Estimated by a model fitted to DFT

crystal; space group; system; method; result
zinc blende gallium arsenide; -; phosphorus–beryllium defect pair (P_Ga–Be_i); ML-HSE; association energy for Fermi level at the valence band maximum (positive if bound) -0.72 eV
β-gallium oxide; #12; indium–lithium defect pair (In_Ga–Li_Ga); ML-HSE; association energy for In_Ga^{0} + Li_Ga^{-2} ⇌ (In_Ga–Li_Ga)^{-2} (positive if bound) 0.04 eV
α-quartz germanium dioxide; #152; hafnium–lithium defect pair (Hf_Ge–Li_i); ML-estimated HSE; association energy for Hf_Ge^{0} + Li_i^{+1} ⇌ (Hf_Ge–Li_i)^{+1} (positive if bound) 0.16 eV
zinc-blende InP; F-43m; As on P's site next to Zn on In's site; surrogate HSE; association energy for As_P^{0} + Zn_In^{-1} ⇌ (As_P–Zn_In)^{-1} (positive if bound) 0.06 eV
InGaZnO4 (IGZO); #10; magnesium–potassium defect pair (Mg_Zn–K_i), ordered alloy; estimated HSE; association energy for Fermi level at the valence band maximum (positive if bound) 0.03 eV
diamond-cubic germanium; #227; bismuth–carbon defect pair (Bi_Ge–C_i); ML-predicted HSE; association energy for neutral pair from neutral constituents (positive if bound) 0.69 eV
2H-MoS2; P63/mmc; B on Mo's site next to Na on Mo's site; surrogate HSE; association energy for B_Mo^{0} + Na_Mo^{-1} ⇌ (B_Mo–Na_Mo)^{-1} (positive if bound) 1.66 eV
HfO2; Pca21; Sc on Hf's site next to Ta on Hf's site; ML-predicted HSE; association energy for Sc_Hf^{-1} + Ta_Hf^{+1} ⇌ (Sc_Hf–Ta_Hf)^{0} (positive if bound) 0.26 eV
wurtzite ZnO; P63mc; interstitial Cl next to interstitial Li; ML-predicted HSE; association energy for Cl_i^{+1} + Li_i^{+1} ⇌ (Cl_i–Li_i)^{+2} (positive if bound) -0.23 eV
wurtzite aluminum nitride; #186; gallium–tellurium defect pair (Ga_N–Te_N); surrogate HSE; association energy for neutral pair from neutral constituents (positive if bound) 2.73 eV
zinc blende gallium phosphide; #216; nitrogen–strontium defect pair (N_P–Sr_Ga); ML-estimated HSE; association energy for neutral pair from neutral constituents (positive if bound) 0.9 eV
4H-silicon carbide; -; phosphorus–vacancy defect pair (P_Si–V_Si); surrogate HSE; association energy for neutral pair from neutral constituents (positive if bound) 2.51 eV
β-Si3N4; P63/m; Te on N's site next to interstitial K; surrogate HSE; association energy for Te_N^{-1} + K_i^{+1} ⇌ (Te_N–K_i)^{0} (positive if bound) 1.49 eV
wurtzite gallium nitride; #186; lithium–sodium defect pair (Li_Ga–Na_i); ML-estimated HSE; association energy for Li_Ga^{-2} + Na_i^{+1} ⇌ (Li_Ga–Na_i)^{-1} (positive if bound) 1.7 eV
BN; F-43m; Cl on N's site next to Li on B's site; ML-estimated HSE; association energy for Fermi level at the conduction band minimum (positive if bound) 2.02 eV
α-quartz SiO2; P3221; interstitial C next to interstitial H; ML-estimated HSE; association energy for C_i^{0} + H_i^{0} ⇌ (C_i–H_i)^{0} (positive if bound) 3.37 eV
theta-alumina; -; arsenic–germanium defect pair (As_O–Ge_Al); estimated HSE; association energy for neutral pair from neutral constituents (positive if bound) 3.87 eV
ordered Hf0.5Zr0.5O2; #7; manganese–titanium defect pair (Mn_Hf–Ti_Hf), ordered alloy; ML-HSE; association energy for Mn_Hf^{0} + Ti_Hf^{0} ⇌ (Mn_Hf–Ti_Hf)^{0} (positive if bound) 0.12 eV
C; Fd-3m; Al on C's site next to Sb on C's site; ML-predicted HSE; association energy for Fermi level at the valence band maximum (positive if bound) 1.94 eV
monoclinic zirconia; #14; silicon–chromium defect pair (Si_O–Cr_i); ML-estimated HSE; association energy for Si_O^{+4} + Cr_i^{+1} ⇌ (Si_O–Cr_i)^{+5} (positive if bound) 0 eV
Si2N2O; Cmc21; O on N's site next to Se on N's site; ML-estimated HSE; association energy for Fermi level at the conduction band minimum (positive if bound) -0.19 eV
anatase titanium dioxide; -; tantalum–hydrogen defect pair (Ta_Ti–H_i); ML-estimated HSE; association energy for Ta_Ti^{+1} + H_i^{+1} ⇌ (Ta_Ti–H_i)^{+2} (positive if bound) -0.15 eV
MgO (magnesium oxide); #225; zinc–lithium defect pair (Zn_Mg–Li_i); ML-predicted HSE; association energy for neutral pair from neutral constituents (positive if bound) 1.07 eV
A-type lanthanum oxide; -; aluminum–indium defect pair (Al_La–In_La); ML-HSE; association energy for neutral pair from neutral constituents (positive if bound) 0.23 eV